* orthorhombic PtSi (100)/cubic GaP (111)A interface, fit 2: ML-r2SCAN+rVV10 with HSE06 band edges (remark: this method failed a lab check) electron barrier 1.3 eV
* cubic Ti3AlC (100)/cubic NaCl (100) interface: ML-r2SCAN+rVV10 with HSE06 band edges (remark: this method failed a lab check) electron barrier 1.4 eV
* P4/mmm FePd(001) on Pm-3m SrTiO3(100): ML-r2SCAN+rVV10 with HSE06 band edges (remark: this method failed a lab check) electron barrier 0.3 eV
* Pm-3m Fe4N(110) on R-3m Ba3Nb2O8(01-12), fit 2: ML-r2SCAN+rVV10 with HSE06 band edges (remark: this method failed a lab check) electron barrier 1.9 eV
* P63/mmc Co(10-11) on R-3 CaPdF6(01-12): ML-r2SCAN+rVV10 with HSE06 band edges (remark: this method failed a lab check) electron barrier 1.0 eV
* cubic TmMg (100)/tetragonal Bi2O2Se (101) interface: ML-r2SCAN+rVV10 with HSE06 band edges (remark: this method failed a lab check; 4f levels left out) electron barrier -0.7 eV
* cubic VN (100)/cubic CeO2 (111) interface: ML-r2SCAN+rVV10 with HSE06 band edges (remark: this method failed a lab check) electron barrier 0.7 eV
* hexagonal AlB2 (10-11)/orthorhombic K2PtS2 (001) interface: ML-r2SCAN+rVV10 with HSE06 band edges (remark: this method failed a lab check) electron barrier 1.9 eV
* hexagonal Lu (0001)/orthorhombic BiGaO3 (010) interface: ML-r2SCAN+rVV10 with HSE06 band edges (remark: this method failed a lab check) electron barrier 0.2 eV
* P6/mmm LaZn5(0001) on Pnma CaTiO3(010), fit 4: ML-r2SCAN+rVV10 with HSE06 band edges (remark: this method failed a lab check) electron barrier 0.2 eV
* tetragonal TaO2 (100)/4H SiC (11-20) interface: ML-r2SCAN+rVV10 with HSE06 band edges (remark: this method failed a lab check) electron barrier 1.3 eV
* orthorhombic TiGe2 (010)/cubic BAs (111)B interface, fit 2: ML-r2SCAN+rVV10 with HSE06 band edges (remark: this method failed a lab check) electron barrier 1.3 eV
* R-3m Y2C(10-14) on Fm-3m Mg2Sn(110): ML-r2SCAN+rVV10 with HSE06 band edges (remark: this method failed a lab check) electron barrier 0.0 eV
* cubic NbC (100)/orthorhombic Cu2CdSiS4 (010) interface: ML-r2SCAN+rVV10 with HSE06 band edges (remark: this method failed a lab check) electron barrier 0.7 eV
* Fm-3m Ag(111) on P42/mnm CoF2(100): ML-r2SCAN+rVV10 with HSE06 band edges (remark: this method failed a lab check) electron barrier 2.2 eV
* hexagonal Ti (0001)/rhombohedral InF3 (10-14) interface: ML-r2SCAN+rVV10 with HSE06 band edges (remark: this method failed a lab check) electron barrier 0.2 eV
* cubic Na (110)/cubic C (110) interface: ML-r2SCAN+rVV10 with HSE06 band edges (remark: this method failed a lab check) electron barrier 3.9 eV
* Pm-3m SmRh(100) on C2221 Y3TaO7(010): ML-r2SCAN+rVV10 with HSE06 band edges (remark: this method failed a lab check; 4f levels left out) electron barrier 1.0 eV
* cubic Li (100)/cubic SrS (100) interface: ML-r2SCAN+rVV10 with HSE06 band edges (remark: this method failed a lab check) electron barrier 0.2 eV
* cubic Mo (100)/rhombohedral CaGa2As2 (11-20) interface: ML-r2SCAN+rVV10 with HSE06 band edges (remark: this method failed a lab check) electron barrier 0.8 eV
* cubic Nb3Sn (111)/cubic CaF2 (111) interface, fit 3: ML-r2SCAN+rVV10 with HSE06 band edges (remark: this method failed a lab check) electron barrier 2.5 eV
* cubic YP (100)/orthorhombic GeSe (100) interface: ML-r2SCAN+rVV10 with HSE06 band edges (remark: this method failed a lab check) electron barrier 0.9 eV
* P4/mmm TaRu(111) on I4/mmm La2O2Te(102): ML-r2SCAN+rVV10 with HSE06 band edges (remark: this method failed a lab check) electron barrier 1.1 eV
* orthorhombic AuSn4 (010)/trigonal BaMg2As2 (0001) interface: ML-r2SCAN+rVV10 with HSE06 band edges (remark: this method failed a lab check) electron barrier 0.8 eV